## V3O (P-4n2)
ML-DFT (r2SCAN) results
shear modulus: 102 GPa

## rhombohedral Sc$_{6}$Fe$_{3}$Sb$_{2}$Te$_{2}$S$_{13}$ (R$\bar{3}$m)
ML-r2SCAN+D4 results
bulk modulus: 47.3 GPa

## rhombohedral Zn (R$\bar{3}$m), Ag in dilute solid solution
ML-r2SCAN+rVV10 results
heat of solution from its element: 0.33 eV

## monolayer HfSe2 on NiSi2(110)
ML-r2SCAN+rVV10 results
unrelaxed work of separation: 0.36 J/m²

## ErSi deposited on ZnO (0001)
ML-DFT (r2SCAN) results
interface energy: -5.08 J/m²

## monoclinic LiSrPrTeO$_{6}$ (Cm)
ML-r2SCANh results
formation energy: -2.50 eV per atom

## wurtz-stannite Ag$_{2}$CdGeS$_{4}$, Sb substitutional on Ge
ML-hybrid DFT (HSE06) results
remark: further charges may be stable
transition level above valence band (0/-1): 1.44 eV

## orthorhombic SrRa$_{3}$Ga$_{8}$O$_{16}$ (Pmn2$_{1}$)
ML-hybrid DFT (HSE06) results
predicted band gap: 4.59 eV

## monoclinic Ca$_{2}$HgF$_{6}$ (C2/m)
ML-r2SCAN+rVV10 results
hole mass: 2.74 m_e

## LaTeCl (Pnma), S on Cl's site
an ML model of the study of a defect (r2SCAN+rVV10, against HSE06's band edges, with one trapped carrier's self-interaction removed) results
remark: further charges may be stable
defect's formation energy in mid-gap, under the growth that favours it: 0.35 eV

## Li3CaB6Ag6 (P-31m)
ML-DFT (r2SCAN) results
shear modulus: 44.2 GPa

## orthorhombic La$_{4}$Pt$_{3}$Zn (Cmcm)
ML-r2SCAN+rVV10 results
shear modulus: 17.2 GPa

## orthorhombic LuBiO$_{3}$ (Pnma), Al interstitial defect, optimal growth conditions for forming the defect
ML-r2SCAN with HSE06 band edges results
remark: further charges may be stable
formation energy with Fermi level in mid gap: 4.35 eV

## matlockite-type GdOCl
ML-r2SCAN+rVV10 and HSE06 results
electronic permittivity: 3.95

## orthorhombic Ta$_{3}$N$_{5}$ (110)/cubic BaSnO$_{3}$ (100) interface
ML-r2SCAN+rVV10 with HSE06 band edges results
valence offset (film less substrate): 1.73 eV

## a-Se-Te-Ni-Ge (29 at.% Te, 11 at.% Ni and 2 at.% Ge, balance Se)
ML-r2SCAN with HSE06's shift results
remark: a learned potential made the glass; this method failed a lab check
predicted Tauc gap: 0.96 eV

## trigonal Sr$_{3}$NiTa$_{2}$O$_{9}$ (P$\bar{3}$m1)
ML-r2SCAN+U results
shear modulus: 89 GPa

## orthorhombic MnTiSe$_{3}$ (Pnma)
ML-r2SCAN+rVV10 results
predicted band gap: 0.04 eV

## ZrNi$_{2}$Ga deposited on BAs (001)
ML-r2SCAN with HSE06 band edges results
remark: this method failed a lab check
electron barrier: 1.27 eV

## tetragonal RaCuO$_{2}$ (P4/mmm)
ML-r2SCAN+U results
remark: without LO-TO splitting
highest zone-center phonon: 462 cm⁻¹

## Yb deposited on 4H-SiC (0001)
ML-r2SCAN with HSE06 band edges results
remark: this method failed a lab check
electron barrier: 1.23 eV

## FeI3Cl4 (Imm2)
ML-r2SCAN+U+rVV10 results
remark: without LO-TO splitting
highest zone-center phonon: 331 cm⁻¹

## trigonal Ca$_{4}$WO$_{7}$ (P3m1)
ML-r2SCANh results
static dielectric constant: 14.7

## tetragonal Mg$_{2}$GeSiAs$_{4}$ (I$\bar{4}$), T/K = 300
ML-r2SCAN+rVV10 results
isotopically pure lattice thermal conductivity: 17.1 W/(m K)

## triclinic AgFe$_{5}$Hf$_{2}$(BO$_{3}$)$_{8}$ (P$\bar{1}$)
ML-DFT (r2SCAN) results
electronic permittivity by r2SCAN: 4.28

## orthorhombic Ga$_{8}$SbAs$_{7}$ (Pmm2), temperature: 300
ML-r2SCAN+rVV10 results
mean lattice thermal conductivity with one isotope of each element at 300 K by the Boltzmann equation in r2SCAN: 28.5 W/(m K)

## SnAs3BrO7F4 (Pnma)
ML-HSE06+D3 results
predicted band gap: 4.04 eV

## a-Ta-Ge-Pb-O (cation ratio Ta:Ge:Pb = 51:40:9)
ML-DFT (r2SCAN) results
remark: a learned potential made the glass
static dielectric constant: 13.1

## tetragonal La$_{3}$Ge (100) (P4$_{2}$/n)
ML-DFT (r2SCAN) results
work function: 2.69 eV

## monoclinic ZnCd$_{4}$Te$_{7}$Mo$_{4}$Se$_{6}$ (P2$_{1}$), T/K = 300
ML-r2SCAN+rVV10 results
isotopically pure lattice thermal conductivity: 2.61 W/(m K)

## trigonal BaBiSbO$_{6}$ (P$\bar{3}$1c), C substitutional on O
ML-r2SCAN with HSE06 band edges results
remark: further charges may be stable
transition level above valence band (+1/0): 2.77 eV

## a-La$_{2}$O$_{3}$–InGaP$_{2}$ interface
ML-r2SCAN with hybrid band edges results
remark: a learned potential made the glass; this method failed a lab check
electron barrier: 1.79 eV